At the ML-r²SCAN level, orthorhombic Sr<sub>9</sub>CaScAg (space group Pnma, no. 62) shows a bulk modulus K of 14.2 GPa.

At the ML-r2SCAN+rVV10 level, trigonal Rb<sub>6</sub>ScSb<sub>3</sub> (space group P3m1, no. 156) shows a bulk modulus K of 14.6 GPa.

According to ML-r2SCAN+rVV10, orthorhombic V<sub>3</sub>Zn<sub>12</sub>Ga<sub>3</sub>Se<sub>8</sub>S<sub>16</sub> (space group Aea2, no. 41) has a bulk modulus K of 47.5 GPa.

According to ML-r²SCAN, triclinic Ag<sub>6</sub>RhGa<sub>8</sub> (space group P-1, no. 2) has a bulk modulus K of 91 GPa.

According to ML-r2SCAN+rVV10, tetragonal SbTh<sub>4</sub>Te<sub>3</sub> (space group I4/mmm, no. 139) has a bulk modulus K of 88 GPa.

According to ML-r²SCAN, monoclinic Hf<sub>2</sub>Zr<sub>3</sub>Sb<sub>3</sub>Rh (space group Cm, no. 8) has a bulk modulus K of 125 GPa.

At the ML-r²SCAN level, triclinic Ti<sub>4</sub>Ta<sub>3</sub>N<sub>8</sub> (space group P-1, no. 2) shows a bulk modulus K of 288 GPa.

According to ML-r2SCAN+rVV10, C14H10N4O6 (space group P21/c) has a bulk modulus K of 16.5 GPa.

According to ML-r²SCAN, monoclinic Th<sub>4</sub>Zr<sub>7</sub>Sb<sub>4</sub>C<sub>3</sub>N<sub>3</sub> (space group C2/m, no. 12) has a bulk modulus K of 129 GPa.

At the ML-PBEsol level, hexagonal Y<sub>5</sub>Sc<sub>2</sub>Ge<sub>8</sub>W<sub>6</sub> (space group P-6, no. 174) shows a bulk modulus K of 135 GPa.

According to ML-PBEsol, cubic AgSn<sub>3</sub> (space group Pm-3m, no. 221) has a bulk modulus K of 62 GPa.

At the ML-r²SCAN level, orthorhombic Ca<sub>2</sub>Mn<sub>6</sub>Al<sub>3</sub>SnB<sub>2</sub>Rh (space group Pmm2, no. 25) shows a bulk modulus K of 78 GPa.

According to ML-r2SCAN+rVV10, cubic MgAc<sub>2</sub>Se<sub>4</sub> (space group Fd-3m, no. 227) has a bulk modulus K of 48.4 GPa.

At the ML-r2SCAN+U level, Ba2CeTa2W5NO26 (space group P1) shows a bulk modulus K of 64 GPa.

According to ML-r2SCAN+U, monoclinic LiNiPO<sub>4</sub> (space group Cc, no. 9) has a bulk modulus K of 106 GPa.

At the ML-r2SCAN+U level, triclinic SrFe<sub>2</sub>(CO<sub>3</sub>)<sub>4</sub> (space group P-1, no. 2) shows a bulk modulus K of 68 GPa.